Surrogate-model predictions

Formula & Theory & Remark & Result \\
\hline
Pm-3m YMg(100) on Fm-3m AgBr(100) & surrogate r2SCAN+rVV10 & this method failed a lab check: work of separation & work of separation per unit area 2.35 J/m2 \\
LaGa$_{2}$(10$\bar{1}$1) [P6/mmm] on top of SrP(10$\bar{1}$0) [P$\bar{6}$2m] & surrogate r2SCAN+rVV10 & this method failed a lab check: work of separation & work of separation per unit area 1.43 J/m2 \\
SrRuO$_{3}$(010) [Pnma] on top of Cr$_{3}$C$_{2}$(001) [Pnma] & surrogate r2SCAN+rVV10 & - & work of separation per unit area 4.98 J/m2 \\
CaTi$_{2}$O$_{4}$(010) [Cmcm] on top of SrMg$_{2}$N$_{2}$(0001) [P$\bar{3}$m1] & surrogate r2SCAN+rVV10 & this method failed a lab check: work of separation & work of separation per unit area 1.65 J/m2 \\
YGa$_{2}$(11$\bar{2}$0) [P6/mmm] on top of InSe(0001) [P6$_{3}$/mmc] & surrogate r2SCAN+rVV10 & this method failed a lab check: work of separation & work of separation per unit area 0.48 J/m2 \\
CoB(210) [Pnma] on top of GdScO$_{3}$(001) [Pnma] & surrogate r2SCAN+rVV10 & this method failed a lab check: work of separation & work of separation per unit area 1.83 J/m2 \\
YGe(010) [Cmcm] on top of HoHg(110) [Pm$\bar{3}$m] & surrogate r2SCAN+rVV10 & - & work of separation per unit area 1.95 J/m2 \\
Tc(0001) [P6$_{3}$/mmc] on top of GdScO$_{3}$(110) [Pnma] & surrogate r2SCAN+rVV10 & this method failed a lab check: work of separation & work of separation per unit area 1.65 J/m2 \\
Tl(10$\bar{1}$0) [P6$_{3}$/mmc] on top of ScPt(110) [Pm$\bar{3}$m] & surrogate r2SCAN+rVV10 & - & work of separation per unit area 1.4 J/m2 \\
TiN(001) deposited on LiAlO$_{2}$(100) (γ-LiAlO2 type) & surrogate r2SCAN+rVV10 & this method failed a lab check: a work of adhesion's change between two substrates & interface separation energy 0.78 J/m2 \\
FePd(001) [P4/mmm] on top of InS(010) [Pnnm] & surrogate r2SCAN+rVV10 & this method failed a lab check: work of separation & work of separation per unit area 2.53 J/m2 \\
I4/m Ta4N5(100) on P-3m1 BaMg2P2(10-11) & surrogate r2SCAN+rVV10 & this method failed a lab check: work of separation & work of separation per unit area 1.32 J/m2 \\
Pm-3m Ti3InN(111) on R-3m RbTmO2(0001) & surrogate r2SCAN+rVV10 & this method failed a lab check: work of separation & work of separation per unit area 0.47 J/m2 \\
TaNi$_{2}$(001) [I4/mmm] on top of Ta$_{3}$B$_{2}$(110) [P4/mbm] & surrogate r2SCAN+rVV10 & - & work of separation per unit area 5.02 J/m2 \\
ThIr$_{5}$(0001) [P6/mmm] on top of PtGe$_{2}$(101) [Pnnm] & surrogate r2SCAN+rVV10 & - & work of separation per unit area 3.68 J/m2 \\
Fd-3m NdPt2(111) on Fd-3m ZrW2(111) & surrogate r2SCAN+rVV10 & - & work of separation per unit area 5.03 J/m2 \\
Nb$_{2}$C(100) [Pnma] on top of ZnCl$_{2}$(110) [Pna2$_{1}$] & surrogate r2SCAN+rVV10 & this method failed a lab check: work of separation & work of separation per unit area 1.74 J/m2 \\
P-6m2 ZrTe(10-11) on Pnma HfSi(110) & surrogate r2SCAN+rVV10 & - & work of separation per unit area 2.49 J/m2 \\
Pm-3n Cr3Si(111) on P-3m1 ZrTe2(0001) & surrogate r2SCAN+rVV10 & - & work of separation per unit area 1.61 J/m2 \\
LiO(0001) [P6$_{3}$/mmc] on top of ZnGeN$_{2}$(100) [Pna2$_{1}$] & surrogate r2SCAN+rVV10 & - & work of separation per unit area 1.47 J/m2 \\
LaGa$_{2}$(10$\bar{1}$2) [P6/mmm] on top of Ru$_{2}$B$_{3}$(10$\bar{1}$0) [P6$_{3}$/mmc] & surrogate r2SCAN+rVV10 & - & work of separation per unit area 2.64 J/m2 \\
Sr(001) deposited on Ta$_{2}$Si(112) (CuAl2 type) & surrogate r2SCAN+rVV10 & this method has passed no lab check, and failed one on pairs that react & interface separation energy 1.84 J/m2 \\
Pm-3m LaMg(100) on Fm-3m ThO2(111) & surrogate r2SCAN+rVV10 & this method failed a lab check: work of separation & work of separation per unit area 1 J/m2 \\
Cu(100) [Fm$\bar{3}$m] on top of BiTaO$_{4}$(110) [Pnna] & surrogate r2SCAN+rVV10 & this method failed a lab check: work of separation & work of separation per unit area 1.41 J/m2 \\